# Estimates from a network trained on simulations for real and hypothetical materials (not simulated directly)

With ML-r2SCAN+rVV10 with HSE06 band edges, we obtain for Zr(0001)/Ca₂Ge(100) (remark: this method failed a lab check) an E_c − E_F at the interface of 0.17 eV.

Calculations on cubic NbN(100)/SrN₆(011) with ML-r2SCAN+rVV10 with HSE06 band edges (remark: this method failed a lab check) yield an E_c − E_F at the interface of 1.26 eV.

Calculations on Cmcm LaRh(111) on P2/c InTaO4(010) with ML-r2SCAN+rVV10 with HSE06 band edges (remark: this method failed a lab check) yield an E_c − E_F at the interface of 1.28 eV.

With ML-r2SCAN+rVV10 with HSE06 band edges, we obtain for MnIr(112)/CaWO₄(101) (remark: this method failed a lab check) an E_c − E_F at the interface of 1.50 eV.